Surrogate-model predictions

We ran ML-HSE06 on the S_{Ge}–Cr_{i} pair in diamond-cubic Ge in Fd-3m and found that its binding energy (positive if they attract) (S_Ge(0) + Cr_i(0) → S_Ge–Cr_i(0)) is 1.39 eV.
When the Ga_{As}–C_{i} pair in zincblende GaAs in F-43m is calculated with ML-estimated HSE06 (remark: shallow levels aren't counted), the transition level above valence band (0/-1) is 0.98 eV.
We ran surrogate HSE06 on the Sr_{Al}–Va_{O} pair in α-Al2O3 in R-3c and found that its binding energy (positive if they attract) (Fermi level at the conduction band's bottom) is 0.87 eV.
We ran estimated HSE06 on the In_{C}–Si_{C} pair in diamond (C) and found that its binding energy (positive if they attract) (In_C(+1) + Si_C(0) → In_C–Si_C(+1)) is 0.84 eV.